Machine-learning estimates, not calculations

ML-predicted r2SCAN+rVV10 run on Pmn21 WTe2(001) on C2/m CoGe(110) finished: work per unit area to separate the interface into two free surfaces = 1.12 J/m^2
ML-predicted r2SCAN+rVV10 run on K3P (0001) (P6_3/mmc) with a CaCd2As2 (0001) (P-3m1) overlayer finished: work per unit area to separate the interface into two free surfaces = 0.77 J/m^2
ML-predicted r2SCAN+rVV10 run on Te3SeO8 (001) (P-1) with an Y3TaO7 (110) (C222_1) overlayer finished: work per unit area to separate the interface into two free surfaces = 0.71 J/m^2
ML-predicted r2SCAN+rVV10 run on NdMg2 (110) (Fd-3m) with a Ti5Te4 (100) (I4/m) overlayer finished: work per unit area to separate the interface into two free surfaces = 1.14 J/m^2
ML-predicted r2SCAN+rVV10 run on LaCuOSe (102) (P4/nmm) with a Si3Ge (110) (P-4m2) [diamond structure (100)] overlayer finished: work per unit area to separate the interface into two free surfaces = 0.83 J/m^2
ML-predicted r2SCAN+rVV10 run on P-3m1 Ag2BaS2(0001) on Fm-3m GeTe(111) finished: work per unit area to separate the interface into two free surfaces = 0.74 J/m^2
ML-predicted r2SCAN+rVV10 run on La3TaO7 (001) (Cmcm) with a Ga2AsP (100) (P-4m2) [zincblende (110)] overlayer finished: work per unit area to separate the interface into two free surfaces = 1.33 J/m^2
ML-predicted r2SCAN+rVV10 run on Nb2GaC (0001) (P6_3/mmc) with a TiRu (110) (Pm-3m) overlayer finished: work per unit area to separate the interface into two free surfaces = 5.16 J/m^2
ML-predicted r2SCAN+rVV10 run on Y(0001) on BN(110) (zinc blende structure) (remark: this method failed its lab check) finished: reversible work per unit area to separate the interface into two free surfaces = 2.1 J/m^2
ML-predicted r2SCAN+rVV10 run on BAs (111)A (F-43m) with a MgBr2 (0001) (P-3m1) overlayer finished: work per unit area to separate the interface into two free surfaces = 0.22 J/m^2
ML-predicted r2SCAN+rVV10 run on Ir (111) (Fm-3m) with a Cd (10-10) (P6_3/mmc) overlayer finished: work per unit area to separate the interface into two free surfaces = 3 J/m^2
ML-predicted r2SCAN+rVV10 run on ZrC (110) with a Ca (111) overlayer (remark: this method has passed no lab check, and failed one on pairs that react) finished: reversible work per unit area to separate the interface into two free surfaces = 2.68 J/m^2
ML-predicted r2SCAN+rVV10 run on R32 Ni3Se2(01-12) on P-3m1 CaMg2Bi2(0001) (remark: this method failed a lab check: work of separation) finished: work per unit area to separate the interface into two free surfaces = 0.54 J/m^2
ML-predicted r2SCAN+rVV10 run on GeS (100) (Pnma) with a MgGeAs2 (001) (I-42d) overlayer finished: work per unit area to separate the interface into two free surfaces = 0.47 J/m^2
ML-predicted r2SCAN+rVV10 run on Mg (0001) (P6_3/mmc) with a BaMoO3 (100) (Pm-3m) overlayer finished: work per unit area to separate the interface into two free surfaces = 1.42 J/m^2
ML-predicted r2SCAN+rVV10 run on TiGe2 (010) (Fddd) with a Ni3N (0001) (P6_322) overlayer finished: work per unit area to separate the interface into two free surfaces = 3.49 J/m^2
ML-predicted r2SCAN+rVV10 run on LaMg3 (100) (Fm-3m) with an Y2BiO2 (101) (I4/mmm) overlayer finished: work per unit area to separate the interface into two free surfaces = 1.72 J/m^2
ML-predicted r2SCAN+rVV10 run on FeAs2 (001) (Pnnm) with a Ba2Bi2O5 (100) (P2_1/c) overlayer finished: work per unit area to separate the interface into two free surfaces = 1.02 J/m^2
ML-predicted r2SCAN+rVV10 run on Ba2ZnAs2 (010) (Ibam) with a TmIn3 (110) (Pm-3m) overlayer (remark: this method failed a lab check: work of separation) finished: work per unit area to separate the interface into two free surfaces = 0.87 J/m^2
ML-predicted r2SCAN+rVV10 run on LaZn (111) (Pm-3m) with a NdSb (100) (Fm-3m) overlayer finished: work per unit area to separate the interface into two free surfaces = 1.39 J/m^2
ML-predicted r2SCAN+rVV10 run on K2SiF6 (111) (Fm-3m) with a BaTiO3 (100) (P4mm) overlayer finished: work per unit area to separate the interface into two free surfaces = 0.44 J/m^2
ML-predicted r2SCAN+rVV10 run on Nb (111) (Im-3m) with a Zr2Ni (110) (I4/mcm) overlayer finished: work per unit area to separate the interface into two free surfaces = 3.75 J/m^2
ML-predicted r2SCAN+rVV10 run on PbS (100) (Fm-3m) with a SrCl2 (111) (Fm-3m) overlayer finished: work per unit area to separate the interface into two free surfaces = 0.31 J/m^2
ML-predicted r2SCAN+rVV10 run on La2O2Se (01-11) (P-3m1) with a MnPd (101) (P4/mmm) overlayer (remark: this method failed a lab check: work of separation) finished: work per unit area to separate the interface into two free surfaces = 1.25 J/m^2